Fm-3m Ir(111) on P-3m1 CaI2(0001) / ML-r2SCAN+rVV10 (remark: this method failed a lab check) / work of separation per unit area 0.4 J/m²